Estimates for ideal, clean interfaces

P-3m1 Zr5Te6(11-20) on R-3m PtTe(0001) by ML-predicted r²SCAN+rVV10 -> interface separation energy 0.95 J/m2
hexagonal TiB2 (10-12) covered by tetragonal RuO2 (110) by ML-predicted r²SCAN+rVV10 -> interface separation energy 5.09 J/m2
tetragonal CaCrO4 (100) covered by cubic GeTe (111) by ML-predicted r²SCAN+rVV10 -> interface separation energy 0.37 J/m2
cubic RuAl (100) covered by monoclinic Nb2Se (001) by ML-predicted r²SCAN+rVV10 -> interface separation energy 3.24 J/m2
rhombohedral PdCoO2 (01-15) covered by cubic PrCd (111) by ML-predicted r²SCAN+rVV10 -> interface separation energy 3.89 J/m2
rhombohedral Ba2NF (10-14) covered by cubic Co3O4 (100) by ML-predicted r²SCAN+rVV10 -> interface separation energy 2.61 J/m2
tetragonal Ti5Se4 (110) covered by TiSi2 (010) [Cmcm] by ML-predicted r²SCAN+rVV10 -> interface separation energy 2.16 J/m2
hexagonal Be (10-10) covered by orthorhombic Y4C5 (110) by ML-predicted r²SCAN+rVV10 -> interface separation energy 2.32 J/m2
tetragonal V5Si3 (110) covered by cubic Mo (110) by ML-predicted r²SCAN+rVV10 -> interface separation energy 5.02 J/m2
cubic ScAuSn (100) covered by trigonal Ni2In3 (01-11) by ML-predicted r²SCAN+rVV10 (remark: this method failed a lab check: work of separation) -> interface separation energy 1.97 J/m2
Pm-3n Mo3Ga(100) on Pm-3m PrMg(100) by ML-predicted r²SCAN+rVV10 -> interface separation energy 3.13 J/m2
hexagonal TaSi2 (0001) covered by cubic Ni3Si (100) by ML-predicted r²SCAN+rVV10 -> interface separation energy 5.57 J/m2
Ba (110)/Zr-terminated CaZrO3 (010) (orthorhombic perovskite type) interface by ML-predicted r²SCAN+rVV10 (remark: this method failed a lab check: a work of adhesion's change between two substrates) -> work of interfacial separation per unit area 1.15 J/m2
cubic ThNiSn (110) covered by tetragonal ZrSiSe (001) by ML-predicted r²SCAN+rVV10 (remark: this method failed a lab check: work of separation) -> interface separation energy 1.06 J/m2
orthorhombic ZnCl2 (010) covered by cubic LaSe (100) by ML-predicted r²SCAN+rVV10 (remark: this method failed a lab check: work of separation) -> interface separation energy 1.21 J/m2
P4/mmm MnPt(101) on Pnma PbCl2(101) by ML-predicted r²SCAN+rVV10 (remark: this method failed a lab check: work of separation) -> interface separation energy 0.75 J/m2